Machine-learning estimates (not calculations)

monoclinic Co₆NiSnPdPt₂ (space group P2₁/m) | ML-DFT (r2SCAN) | plasma frequency: 4.71 eV
TlBa2RuO6 (space group C2/m), (20-5) surface, from the bulk band edges | ML-DFT (r2SCAN) | ionization potential: 5.26 eV
rhombohedral Nb₂SiO₅ (space group R3̄) | ML-r²SCANh | static dielectric constant κ: 12.7
amorphous W10Te67S23 | ML-r²SCAN with HSE06's shift (remark: a learned potential made the glass; this method failed a lab check) | estimated Tauc bandgap Eg: 0.65 eV
orthorhombic LaRh₅As₂ (space group Immm) | ML-DFT (r2SCAN) | K0: 175 GPa
4H-structured SiC(112̄0)/AgMg(110) interface | ML-r²SCAN+rVV10 with HSE06 band edges | n-type SBH: 1.62 eV
monoclinic PtSbPS₄(100) surface (space group C2/m) | ML-DFT (r2SCAN) | ionization potential: 5.69 eV
NbGa₃(101) [I4/mmm]/AlInAs₂(112) [P4̄m2] [zincblende (110)] Schottky contact | ML-r²SCAN+rVV10 with HSE06 band edges (remark: this method failed a lab check) | n-type SBH: 0.56 eV